ML-r2SCAN+rVV10 with HSE06 band edges gives silicon carbide (111)B (F-43m) deposited on AlRhN2(010) (Pmc2_1) [wurtzite (10-10)] a valence band offset of SiC with respect to AlRhN2 of 0.02 eV.
ML-hybrid DFT (HSE06) gives GdSrSiN3 (Cmce, No. 64) an estimated bandgap of 3.02 eV.
ML-DFT (r2SCAN) predicts that SmNiGeH3Pt (P2) has a modulus of rigidity of 46.6 GPa.
ML-r2SCAN+rVV10 predicts that Rb2Ho2PaTe6 (C2/m) has an E_f of -1.49 eV/atom.
ML-hybrid DFT (HSE06) predicts that N vacancy in H14C11S2N2 (P-1) (remark: further charges may be stable) has a (1+/0) level relative to the valence band maximum of 0.48 eV.
ML-r2SCAN+D4 predicts that LaHCl2 (P6_3/mmc, No. 194) has a modulus of rigidity of 13.3 GPa.
ML-r2SCAN with HSE06's shift gives amorphous Nb20.5Ba14.2O65.3 (remark: a learned potential made the glass; this method failed a lab check) an estimated optical gap E_opt from Tauc extrapolation of 4.73 eV.
ML-DFT (r2SCAN) gives intermetallic LaFeRuIr2 (I-4m2, No. 119) a bulk modulus K of 176 GPa.
ML-DFT (r2SCAN) gives YScAs2O8(101) surface (I-4m2, No. 119) an E_vac − E_VBM of 6.48 eV.
ML-DFT (r2SCAN) predicts that HfTe2O6 (P2/m, No. 10) has a high-frequency dielectric constant ε∞ (r2SCAN) of 3.95.
an ML model of a learned potential predicts that a-SiYScON (27.4 at.% Si, 8.3 at.% Y, 1.9 at.% Sc, 47.5 at.% O and 15 at.% N) has a mass density (ρ) of 3.21 g/cc.
ML-r2SCAN+U gives Mo3Ni2Sc2Mg4O18 (P2_1, No. 4) an electron effective mass of 6.3 mₑ.
ML-DFT (r2SCAN) gives a single aluminum impurity atom in face-centered cubic Au a solution energy referenced to the solute's elemental chemical potential of -0.82 eV.
ML-DFT (r2SCAN) gives rubidium magnesium fluoride (RbMgF3) (Pm-3m, No. 221) a mh* of 4.6 mₑ.
ML-r2SCAN+rVV10 gives the single-layer zirconium trisulfide/osmium(0001) interface a work of adhesion W_adh for rigid separation of 2.80 J m-2.
ML-r2SCAN+rVV10 predicts that amorphous Sn56Zr21La14In9 oxide (remark: a learned potential made the glass) has a modulus of elasticity of 118 GPa.